Machine-learning estimates, not calculations

orthorhombic Ni2Ge(100)/orthorhombic V6Si5(010) stack / ML-r2SCAN+rVV10 / work of interfacial separation 3.83 J/m2
Mg(0001) coating on corundum-type In2O3(01−12) / ML-r2SCAN+rVV10 (remark: this method failed a lab check: a work of adhesion's change between two substrates) / work of separation (WoS) 2.47 J/m2
orthorhombic Pd3S(001)/trigonal Ta2C(0001) stack / ML-r2SCAN+rVV10 / work of interfacial separation 4.13 J/m2
Cu(111) coating on polar orthorhombic hafnia-type ZrO2(210) / ML-r2SCAN+rVV10 (remark: this method failed a lab check: a work of adhesion's change between two substrates) / work of separation (WoS) 1.12 J/m2
Pm-3m MgPd(100) on I-42m V3S(110) / ML-r2SCAN+rVV10 / work of interfacial separation 3.28 J/m2
Imma BaAg2(011) on P4/mmm NbRu(101) / ML-r2SCAN+rVV10 / work of interfacial separation 2.03 J/m2
hexagonal MnBi(10-10)/monoclinic Nb2Se3(10-1) stack / ML-r2SCAN+rVV10 / work of interfacial separation 0.38 J/m2
cubic ScAuSn(100)/antifluorite Mg2Si(110) stack / ML-r2SCAN+rVV10 / work of interfacial separation 1.62 J/m2
bcc Nb(110)/tetragonal Cr5B3(101) stack / ML-r2SCAN+rVV10 / work of interfacial separation 5.47 J/m2
WC-type ZrTe(10-11)/cubic DyH2(111) stack / ML-r2SCAN+rVV10 / work of interfacial separation 1.66 J/m2
cubic Yb(110)/tetragonal Hf3Ge2(100) stack / ML-r2SCAN+rVV10 / work of interfacial separation 2.1 J/m2
I4/mcm Cr5B3(101) on P63/mcm Hf5Si3(10-10) / ML-r2SCAN+rVV10 / work of interfacial separation 4.87 J/m2
Immm K2PtS2(011) on P4/nmm BiOF(001) / ML-r2SCAN+rVV10 / work of interfacial separation 0.39 J/m2
orthorhombic GeAsSe(001)/cubic Bi2Sn2O7(110) stack / ML-r2SCAN+rVV10 / work of interfacial separation 0.22 J/m2
Ta(110) coating on Pd-ended PdCoO2(0001) / ML-r2SCAN+rVV10 (remark: this method has passed no lab check, and failed one on pairs that react) / work of separation (WoS) 6.02 J/m2
scheelite-type ZrGeO4(001)/trigonal Ge2As2Te5(0001) stack / ML-r2SCAN+rVV10 / work of interfacial separation 0.41 J/m2
MAX-phase Ti2GaN(0001)/rocksaline MgMoN2(0001) stack / ML-r2SCAN+rVV10 (remark: this method failed a lab check: work of separation) / work of interfacial separation 2.45 J/m2
cubic YH2(111)/monoclinic Cu2GeS3(010) stack / ML-r2SCAN+rVV10 (remark: this method failed a lab check: work of separation) / work of interfacial separation 1.7 J/m2
Zn(0001) coating on Ti-ended Ti3SiC2(0001) / ML-r2SCAN+rVV10 (remark: this method has passed no lab check, and failed one on pairs that react) / work of separation (WoS) 3.41 J/m2
P63/mmc Ti2AlC(0001) on R-3m PtCoO2(0001) / ML-r2SCAN+rVV10 / work of interfacial separation 7.29 J/m2
I41/amd TiO2(112) on P4/nmm LaCuOS(001) / ML-r2SCAN+rVV10 / work of interfacial separation 0.8 J/m2
cubic LiBr(100)/tetragonal BaMoO4(001) stack / ML-r2SCAN+rVV10 / work of interfacial separation 0.71 J/m2
CsCl-type LiTl(100)/rhombohedral MgAl2Se4(0001) stack / ML-r2SCAN+rVV10 (remark: this method failed a lab check: work of separation) / work of interfacial separation 0.53 J/m2
P6/mmm BaAg5(0001) on P-3m1 NiTe2(0001) / ML-r2SCAN+rVV10 / work of interfacial separation 1.21 J/m2
hexagonal Al5C3N(0001)/tetragonal LuPO4(110) stack / ML-r2SCAN+rVV10 / work of interfacial separation 1 J/m2
cubic NbC(100)/scheelite CaWO4(001) stack / ML-r2SCAN+rVV10 (remark: this method failed a lab check: work of separation) / work of interfacial separation 0.68 J/m2
orthorhombic YSi(010)/cubic Ir(110) stack / ML-r2SCAN+rVV10 / work of interfacial separation 4.83 J/m2
tetragonal CoPt(001)/hexagonal Ru(10-11) stack / ML-r2SCAN+rVV10 / work of interfacial separation 4.89 J/m2
Ce(111) coating on V-ended V2AlC(0001) / ML-r2SCAN+rVV10 (remark: this method has passed no lab check, and failed one on pairs that react) / work of separation (WoS) 3.39 J/m2
P-6m2 NbN(10-10) on P6/mmm NbAu2(11-20) / ML-r2SCAN+rVV10 / work of interfacial separation 2.37 J/m2
rock-salt NdN(100)/tetragonal Ba2SnO4(001) stack / ML-r2SCAN+rVV10 / work of interfacial separation 0.76 J/m2
orthorhombic SrHfO3(010)/tetragonal Cu2ZnSnSe4(100) stack / ML-r2SCAN+rVV10 / work of interfacial separation 0.51 J/m2